crystal & symmetry & theory & result \\
\hline
monoclinic Zr6Ti6Mo2PdO32 & C2 & ML-DFT-r2SCAN & electronic permittivity by r2SCAN 6.04 \\
rhombohedral Tl3BrCl2O3 & R32 & ML-DFT-HSE06 & electronic permittivity 4.68 \\
SrCaNiF7 & Aem2 & ML-r2SCAN+U and HSE06 & electronic permittivity 2.43 \\
cubic Sr2CaTeO6 & Fm-3m & ML-DFT-r2SCAN & electronic permittivity by r2SCAN 3.43 \\
trigonal SmGaN2 & P3_121 & ML-DFT-r2SCAN & electronic permittivity by r2SCAN 6.65 \\
monoclinic Bi2Si2O7 & P2_1/c & ML-DFT-r2SCAN & electronic permittivity 3.89 \\
Y2Ag2TeS3 & Cm & ML-DFT-HSE06 & electronic permittivity 7.09 \\
Cd2TiO4 & Pbam & ML-DFT-HSE06 & electronic permittivity 4.91 \\
hexagonal CsZnF3 & P6_3/mmc & ML-DFT-HSE06 & electronic permittivity 2.35 \\
Ga2SbP & I-42d & ML-r2SCAN and r2SCAN+rVV10 & electronic permittivity 12.1 \\
monoclinic C3H13CaO11P & P2_1 & ML-DFT-r2SCAN & electronic permittivity 2.36 \\
orthorhombic Cs2ZrBi2 & Ibam & ML-DFT-r2SCAN & electronic permittivity by r2SCAN 7.60 \\
Na3Nb4O12 & P1 & ML-HSE06, on the structure from r2SCAN & electronic permittivity 4.65 \\
Tl3In3Te2S4 & C2/m & ML-DFT-r2SCAN & electronic permittivity 10.6 \\
trigonal InTiTaO6 & P3 & ML-HSE06, on the structure from r2SCANh & electronic permittivity in HSE06 4.69 \\
tetragonal Ba4OBr6 & I4/mcm & ML-r2SCAN and r2SCAN+rVV10 & electronic permittivity 3.28 \\